Surrogate-model predictions

Cu3Au (111) (Pm-3m) deposited on TlCl (110) (Pm-3m) by surrogate r²SCAN+rVV10 (remark: this method failed a lab check: work of separation) => separation work 0.8 J m⁻²
LiPd (0001) (P-6m2) deposited on UO3 (110) (Pm-3m) by surrogate r²SCAN+rVV10 (remark: this method failed a lab check: work of separation) => separation work 2.7 J m⁻²
P42/mnm RuO2(110) on P4/nmm HfSiS(001) by surrogate r²SCAN+rVV10 => separation work 0.9 J m⁻²
Nb3S4 (10-10) (P6_3/m) deposited on Mo5Si3 (110) (I4/mcm) by surrogate r²SCAN+rVV10 => separation work 2 J m⁻²